ML-r²SCAN+U and HSE06 predicts that Ba₇RaNi₄F₂₄ in Fmm2, #42 has a total (electronic + ionic) dielectric constant of 10.8.
ML-r²SCAN+rVV10 with HSE06 band edges predicts that hexagonal Si₃N₄ (0001) on SrUO₄ (011̄2) has a VBO (Si₃N₄ relative to SrUO₄) of 2.05 eV.